Compound & Symmetry & Case & Method & Remark & Result \\
\hline
rhombohedral NaTlO2(10-14) with a tetragonal NbP(001) overlayer & - & - & ML-r2SCAN+rVV10 with HSE06 band edges & this method failed a lab check & electron barrier -0.67 eV \\
CaTa4O11 & P6322 & O migration by the vacancy mechanism, charge: -2, path: the easiest & ML-HSE06 on a learned potential's paths & - & migration barrier 0.54 eV \\
SnTl(100) surface & P213 & - & ML-DFT-r2SCAN & - & work function 3.91 eV \\
amorphous As24Si41Te18W17 & - & - & ML-r2SCAN+rVV10 & a learned potential made the glass & density 5.81 g/cm³ \\
amorphous Se72W6Zr22 & - & - & ML-r2SCAN+rVV10 & a learned potential made the glass & density 5.15 g/cm³ \\
lutetium borate(100) surface & Pnma & from the bulk band edges & ML-DFT-HSE06 & - & ionization energy 7.80 eV \\
La2AcAs2PO12 & Pmmn & - & ML-DFT-r2SCAN & - & mean electron effective mass 1.66 m_e \\
amorphous Zr0.88La0.12OxNy (N/(N+O) = 0.51) & - & - & ML-DFT-r2SCAN & a learned potential made the glass & static dielectric constant 29.3 \\